{"compound": "intermetallic Pt2CoGa8", "space_group": "P4/mmm", "method": "ML-r2SCAN", "interband ε_2 at 5 eV": 8.38}
{"compound": "titanium molybdenum carbide (Ti12Mo5C15)", "space_group": "P-62m", "method": "ML-r2SCAN", "interband ε_2 at 5 eV": 12.3}
{"compound": "intermetallic MgNiRhAl", "space_group": "F-43m", "method": "ML-r2SCAN", "interband ε_2 at 5 eV": 6.01}
{"compound": "barium gold bismuth silicide (Ba2Au2BiSi)", "space_group": "P-6m2", "method": "ML-r2SCAN+rVV10", "interband ε_2 at 5 eV": 6.95}
{"compound": "intermetallic Y5Hf4Ca", "space_group": "P4/mmm", "method": "ML-r2SCAN", "interband ε_2 at 5 eV": 5.23}
{"compound": "calcium nickel phosphide (CaNi6P)", "space_group": "R-3", "method": "ML-r2SCAN", "interband ε_2 at 5 eV": 5.71}
{"compound": "scandium iron ruthenium boride (Sc2FeRu5B2)", "space_group": "P4/mbm", "method": "ML-r2SCAN", "interband ε_2 at 5 eV": 10.4}
{"compound": "intermetallic Sc2InSn", "space_group": "P-3m1", "method": "ML-r2SCAN", "interband ε_2 at 5 eV": 9.8}
{"compound": "scandium titanium gallium carbide (Sc2Ti13Ga7C10)", "space_group": "R-3m", "method": "ML-r2SCAN", "interband ε_2 at 5 eV": 11.7}
{"compound": "Zn3SiNiPt2", "space_group": "R3m", "method": "ML-r2SCAN", "interband ε_2 at 5 eV": 7.19}
{"compound": "intermetallic Sc4CoIn", "space_group": "Immm", "method": "ML-r2SCAN", "interband ε_2 at 5 eV": 6.59}
{"compound": "intermetallic MgCu5Sc2", "space_group": "P4/mmm", "method": "ML-r2SCAN", "interband ε_2 at 5 eV": 8.6}
{"compound": "intermetallic LaScRh", "space_group": "P4/nmm", "method": "ML-r2SCAN", "interband ε_2 at 5 eV": 7.83}
{"compound": "Ta6Mn5Pd", "space_group": "Immm", "method": "ML-r2SCAN", "interband ε_2 at 5 eV": 14.7}
{"compound": "intermetallic PdCu4Bi", "space_group": "C2/m", "method": "ML-r2SCAN", "interband ε_2 at 5 eV": 6.77}
{"compound": "intermetallic CaAg3Au", "space_group": "Cmmm", "method": "ML-r2SCAN", "interband ε_2 at 5 eV": 4.35}
{"compound": "intermetallic HfGa5", "space_group": "P4/mmm", "method": "ML-r2SCAN", "interband ε_2 at 5 eV": 6.85}
{"compound": "intermetallic YRh4In6", "space_group": "I-42m", "method": "ML-r2SCAN", "interband ε_2 at 5 eV": 6.97}
{"compound": "intermetallic Sr2Zn3Ga8", "space_group": "C2/m", "method": "ML-r2SCAN", "interband ε_2 at 5 eV": 4.32}
{"compound": "intermetallic Hf6RhIr", "space_group": "Pm-3", "method": "ML-r2SCAN", "interband ε_2 at 5 eV": 9.5}
{"compound": "intermetallic CaIr3", "space_group": "Cmcm", "method": "ML-r2SCAN+rVV10", "interband ε_2 at 5 eV": 6.98}
{"compound": "Li4PdTe4", "space_group": "I-42m", "method": "ML-r2SCAN", "interband ε_2 at 5 eV": 6.21}
{"compound": "Si2AgSnPd2Pt2", "space_group": "P3m1", "method": "ML-r2SCAN", "interband ε_2 at 5 eV": 7.75}
{"compound": "TiNbMoPd", "space_group": "P4mm", "method": "ML-r2SCAN", "interband ε_2 at 5 eV": 13.1}